Estimates, from a fitted model

For each compound: ML-estimated band-gap energy [eV]; ML-estimated volume per atom [Å³]
Ca2ZrIrO6: 0.79 12.02
CuIn0.89Al0.11Se2: 1.1 24.0
CoSc(TlO2)2: 1.8 15.07
K3N0.94C0.06O0.396: 1.1 27.4
Cd3Cu2(FO2)2: 2.1 12.40
Ba1.94Sr0.06Sn (Pnma): 0.58 43.6
Ba0.25Hg0.75Se: 1.4 29.0
AsMg0.05I2.95: 2.4 40.2